YAlS3 [P2_1/m, no. 11] | ML-r²SCAN+rVV10 | longitudinal elastic wave velocity (vl): 5.2 km s⁻¹
Mn2V3Cu10O19 [Pmm2] | ML-r²SCAN+U | longitudinal elastic wave velocity (vl): 5.4 km s⁻¹
Co8NiSi4Nb2 [I-42m, no. 121] | ML-r2SCAN | longitudinal elastic wave velocity (vl): 6.7 km s⁻¹
Nb14MoPd [P4/mmm, no. 123] | ML-r2SCAN | longitudinal elastic wave velocity (vl): 5.4 km s⁻¹
CuNK2SO3 [Pca21] | ML-r2SCAN | longitudinal elastic wave velocity (vl): 4.3 km s⁻¹
TaAlRh2 [P4/mmm, no. 123] | ML-r2SCAN | longitudinal elastic wave velocity (vl): 5.7 km s⁻¹
ZnAlGaTe2S2 [P1, no. 1] | ML-r²SCAN+rVV10 | longitudinal elastic wave velocity (vl): 4.2 km s⁻¹
Zr7Sc2Ta4RuW2 [P3m1, no. 156] | ML-r2SCAN | longitudinal elastic wave velocity (vl): 4.5 km s⁻¹
Ca6Zr4IrO4 [P-3m1, no. 164] | ML-r²SCAN+rVV10 | longitudinal elastic wave velocity (vl): 5.4 km s⁻¹
Rh3ZnC [Pm-3m] | ML-r2SCAN | longitudinal elastic wave velocity (vl): 6.1 km s⁻¹
LaMg5Ga2Sn [P4/mmm, no. 123] | ML-r2SCAN | longitudinal elastic wave velocity (vl): 5.0 km s⁻¹
RhFeScGa [F-43m, no. 216] | ML-r2SCAN | longitudinal elastic wave velocity (vl): 5.1 km s⁻¹
CdZnHf4N3 [P3m1] | ML-r2SCAN | longitudinal elastic wave velocity (vl): 5.0 km s⁻¹
Y4FeZn3 [P4/mmm, no. 123] | ML-r2SCAN | longitudinal elastic wave velocity (vl): 4.3 km s⁻¹
MnAs3(IrO4)6 [Pm] | ML-r²SCAN+U | longitudinal elastic wave velocity (vl): 5.3 km s⁻¹
Sr4In3Au3F4 [Aea2, no. 41] | ML-r2SCAN | longitudinal elastic wave velocity (vl): 3.4 km s⁻¹